Estimated by a model fitted to DFT

We ran ML-estimated r²SCAN+rVV10 on HoAs (100) on top of Hf₂Si (001) and found that its ideal work of separation is 2.51 J m-2.
When Co₂MnSn (100) on top of Ni₃Se₂ (10-11) is calculated with ML-estimated r²SCAN+rVV10, the ideal work of separation is 2.82 J m-2.
When hexagonal La (0001) on top of Ta₃B₂ (110) is calculated with ML-estimated r²SCAN+rVV10, the ideal work of separation is 3.28 J m-2.
When Tc (0001) on top of V₃S (101) is calculated with ML-estimated r²SCAN+rVV10, the ideal work of separation is 4.42 J m-2.
When Y₂BiO₂ (001) on top of Cu₂CdSnS₄ (001) is calculated with ML-estimated r²SCAN+rVV10 (remark: this method failed a lab check: work of separation), the ideal work of separation is 2.48 J m-2.
We ran ML-estimated r²SCAN+rVV10 on TmTl (110) on top of Tc (10-10) and found that its ideal work of separation is 3.28 J m-2.
We ran ML-estimated r²SCAN+rVV10 on NdGa₂ (0001) on top of LuNbO₄ (010) (remark: this method failed a lab check: work of separation) and found that its ideal work of separation is 1.41 J m-2.
When Pd (110) on top of Bi₂In₄S₉ (100) is calculated with ML-estimated r²SCAN+rVV10 (remark: this method failed a lab check: work of separation), the ideal work of separation is 1.44 J m-2.
When SiSe₂ (010) on top of AgCu₂PS₄ (010) is calculated with ML-estimated r²SCAN+rVV10, the ideal work of separation is 0.24 J m-2.
When MgB₂ (10-11) on top of Ti₅Si₃ (10-11) is calculated with ML-estimated r²SCAN+rVV10, the ideal work of separation is 3.12 J m-2.
When P63/mmc PtSn(10-10) on Pnma Bi2S3(100) is calculated with ML-estimated r²SCAN+rVV10 (remark: this method failed a lab check: work of separation), the ideal work of separation is 0.65 J m-2.
We ran ML-estimated r²SCAN+rVV10 on Fm-3m Ni(111) on P63/mmc Zr(0001) and found that its ideal work of separation is 4.78 J m-2.